Values estimated by a neural network (not simulated directly):

triclinic beryllium tungstate (P-1), neutral Vac_O defect, O-rich conditions by ML-r²SCAN => formation energy 5.32 eV
amorphous aluminum silicon boron oxynitride (Si/(Al+Si+B) = 0.38, B/(Al+Si+B) = 0.18, N/(N+O) = 0.45) by ML-r2SCAN+rVV10 (remark: a learned potential made the glass) => Young's modulus 158 GPa
tetragonal CaAu2Tl2 (110) (I4/mmm) by ML-r2SCAN+rVV10 => surface energy 0.60 J/m²
Mo3Lu/Al2O3 interface by ML-r²SCAN (remark: a learned potential made the glass) => unrelaxed work of separation 2.92 J/m²
monoclinic CuCdGaS3 (Cm), Si_Ga defect by ML-HSE (remark: further charges may be stable) => transition level above valence band (+1/0) 1.41 eV
a-Y0.54Ge0.23Te0.23O1.73 by ML-r2SCAN+rVV10 (remark: a learned potential made the glass) => formation energy -2.74 eV/atom
crystalline PtW on amorphous HfO2 with 2 O/nm² between them by ML-r²SCAN (remark: a learned potential made the glass) => unrelaxed work of separation 2.95 J/m²
monoclinic Fe2V2O7 (C2/c), temperature: 300 K by ML-r2SCAN+U => isotopically pure lattice thermal conductivity 2.27 W/(m K)
Ti0.51Ta0.49 metallic glass by ML-r²SCAN (remark: a learned potential made the glass) => density 10.55 g/cm³
rhombohedral RbBiMnFeO6 (R3) by ML-HSE => formation energy -1.46 eV per atom
trigonal Ca3Gd16Zr6O37 (P-3) by ML-r2SCAN+U => formation energy -3.66 eV per atom
BaCaO2 (Pnma), K on Ba's site by ML-r2SCAN with HSE06 band edges (remark: further charges may be stable) => transition level above valence band (0/-1) 0.67 eV